SORe in No. 139 / ML-r2SCAN shifted to the HSE06 gap / long-wavelength limit of the optical refractive index n∞: 3.43
Ni4SiO6 in Pmma / ML-r2SCAN+U shifted to the HSE06 gap / long-wavelength limit of the optical refractive index n∞: 1.97